Output of a DFT surrogate for known or invented materials:

Q: What does ML-r²SCAN+rVV10 give for a MoN(10-10)/PbS(100) junction?
A: The minimum interfacial distance is 2.4 Å.

Task: estimate the ML-r²SCAN+rVV10 result for an InSb(110)/Si2N2O(010) junction.
Answer: minimum interfacial distance 2.1 Å

Task: estimate the ML-r²SCAN+rVV10 result for an In(101)/HgSb2O6(100) [P4_2/mnm] junction.
Answer: minimum interfacial distance 2.1 Å

Task: estimate the ML-r²SCAN+rVV10 result for a NiSi2(110)/Ca3WO6(10-1) junction.
Answer: minimum interfacial distance 1.7 Å

Q: What does ML-r²SCAN+rVV10 give for a PtAl(100)/CdO(100) junction?
A: The minimum interfacial distance is 1.8 Å.

Task: estimate the ML-r²SCAN+rVV10 result for a Pd5B2(100)/RhF3(01-12) junction.
Answer: minimum interfacial distance 1.8 Å

Q: What does ML-r²SCAN+rVV10 give for I-42d SiO2(110) on R-3m MgCN2(01-12), fit 2?
A: The minimum interfacial distance is 1.7 Å.

Task: estimate the ML-r²SCAN+rVV10 result for a Li2Se(111)/SiC2N4(111) junction.
Answer: minimum interfacial distance 2.0 Å

Q: What does ML-r²SCAN+rVV10 give for a ZrTe3(101)/Si(111) junction?
A: The minimum interfacial distance is 2.5 Å.

Q: What does ML-r²SCAN+rVV10 give for a LaH2(111)/Bi2Se3O10(110) junction?
A: The minimum interfacial distance is 2.2 Å.

Task: estimate the ML-r²SCAN+rVV10 result for a PrHg(110)/HfGeO4(001) junction.
Answer: minimum interfacial distance 2.4 Å

Q: What does ML-r²SCAN+rVV10 give for P63/mmc Nb4AlC3(0001) on Cmcm CrB(010)?
A: The minimum interfacial distance is 2.4 Å.

Q: What does ML-r²SCAN+rVV10 give for a Ni2In3(0001)/PtS(100) junction?
A: The minimum interfacial distance is 2.4 Å.

Task: estimate the ML-r²SCAN+rVV10 result for a Cu3Au(111)/NiSi(011) junction.
Answer: minimum interfacial distance 2.3 Å

Task: estimate the ML-r²SCAN+rVV10 result for a Mg(0001)/ZnIn2Te4(100) junction.
Answer: minimum interfacial distance 2.7 Å

Task: estimate the ML-r²SCAN+rVV10 result for a LaCu2(10-10)/Mg2Ge(111) junction.
Answer: minimum interfacial distance 2.4 Å

Q: What does ML-r²SCAN+rVV10 give for a PrCd(110)/orthorhombic perovskite BaTiO3(100) junction?
A: The minimum interfacial distance is 2.4 Å.

Task: estimate the ML-r²SCAN+rVV10 result for a Pt(111)/AlP(100) junction, fit 2.
Answer: minimum interfacial distance 2.3 Å

Q: What does ML-r²SCAN+rVV10 give for a NiO(100)/Nb3Se4(10-10) junction?
A: The minimum interfacial distance is 2.1 Å.

Task: estimate the ML-r²SCAN+rVV10 result for a CaO2(001)/Pt(100) junction.
Answer: minimum interfacial distance 2.1 Å

Task: estimate the ML-r²SCAN+rVV10 result for a BeS(110)/Mg3Nb6O11(01-12) junction.
Answer: minimum interfacial distance 1.5 Å

Task: estimate the ML-r²SCAN+rVV10 result for a cubic GeTe(110)/LaLuO3(001) junction.
Answer: minimum interfacial distance 1.9 Å

Q: What does ML-r²SCAN+rVV10 give for a W2C(010)/SrGa4O7(001) junction?
A: The minimum interfacial distance is 1.9 Å.

Task: estimate the ML-r²SCAN+rVV10 result for Pm-3m TbZn(110) on P-6m2 ZrTe(10-10).
Answer: minimum interfacial distance 2.9 Å

Q: What does ML-r²SCAN+rVV10 give for a BaO(100)/ZnSe(110) junction?
A: The minimum interfacial distance is 1.9 Å.

Task: estimate the ML-r²SCAN+rVV10 result for P63/mmc PtSn(10-10) on P3221 SiO2(10-10).
Answer: minimum interfacial distance 2.0 Å

Task: estimate the ML-r²SCAN+rVV10 result for a SrHg(110)/SiO2(001) [P4_12_12] junction.
Answer: minimum interfacial distance 2.4 Å

Q: What does ML-r²SCAN+rVV10 give for a P(010)/Er(0001) junction?
A: The minimum interfacial distance is 2.7 Å.

Task: estimate the ML-r²SCAN+rVV10 result for a NbSb2(20-1)/As2Te3(001) junction.
Answer: minimum interfacial distance 2.7 Å

Task: estimate the ML-r²SCAN+rVV10 result for an InSb(100)/Al4CO4(010) junction.
Answer: minimum interfacial distance 2.2 Å

Q: What does ML-r²SCAN+rVV10 give for a CuInTe2(110)/CuInS2(110) junction?
A: The minimum interfacial distance is 2.3 Å.

Q: What does ML-r²SCAN+rVV10 give for Pm-3m Ni3Ge(111) on I-4m2 KGa3(112)?
A: The minimum interfacial distance is 2.3 Å.